Estimated by a model fitted to DFT

HfO2 (space group Pca21), As on O's site next to interstitial Li by ML-estimated HSE → binding energy Eb (As_O[-1] + Li_i[+1] → (As_O–Li_i)[0], isolated defects minus complex) 0.48 eV
Si (space group Fd-3m), Al migration by the interstitial mechanism, diamond-cubic, charge 0 by surrogate r²SCAN → migration barrier 1.36 eV
gallium mononitride, complex of substitutional Y on the Ga site and substitutional Hf on the Ga site by ML-predicted HSE → binding energy Eb (Hf_Ga[+1] + Y_Ga[0] → (Hf_Ga–Y_Ga)[+1], isolated defects minus complex) 0.07 eV
aluminium nitride, complex of substitutional Se on the N site and substitutional Li on the Al site by surrogate HSE → binding energy Eb (Li_Al[+1] + Se_N[+1] → (Li_Al–Se_N)[+2], isolated defects minus complex) 2.94 eV
indium gallium zinc oxide (space group P2/m, monoclinic), complex of substitutional Zr on the Ga site and antisite Zn on the Ga sublattice, alloy in an ordered configuration by estimated HSE → binding energy Eb (EF at the VBM, isolated defects minus complex) 0.11 eV
zincblende Si0.5Ge0.5, complex of substitutional N on the Ge site and substitutional Be on the Ge site, alloy in an ordered configuration by ML-estimated HSE → binding energy Eb (Be_Ge[-2] + N_Ge[0] → (Be_Ge–N_Ge)[-2], isolated defects minus complex) 0.18 eV
HfZrO4 (space group Pc), vacancy of Hf next to interstitial Mn, an ordered alloy by estimated HSE → binding energy Eb (Va_Hf[-2] + Mn_i[+3] → (Va_Hf–Mn_i)[+1], isolated defects minus complex) 5.18 eV
diamond (carbon), complex of substitutional O and substitutional Na by ML-predicted HSE (remark: shallow levels aren't counted) → (0/-1) CTL below the CBM 3.28 eV
rutile (titanium(IV) oxide), complex of substitutional Si on the Ti site and substitutional Ga on the Ti site by surrogate HSE (remark: shallow levels aren't counted) → (0/-1) CTL above the VBM 0.46 eV
corundum (aluminum(III) oxide), complex of substitutional P on the O site and substitutional Ga on the Al site by estimated HSE (remark: shallow levels aren't counted) → (+5/+3) CTL above the VBM 0.81 eV
alpha-quartz GeO2 (space group P3121), Cl on O's site next to interstitial vanadium (V, which isn't a vacancy) by ML-estimated HSE (remark: shallow levels aren't counted) → (+3/+2) CTL above the VBM 2.48 eV
rhombohedral lanthanum aluminium oxide (space group R-3c, rhombohedral), complex of substitutional Ga on the La site and substitutional Ag on the Al site by ML-HSE (remark: shallow levels aren't counted) → (-1/-2) CTL above the VBM 1.62 eV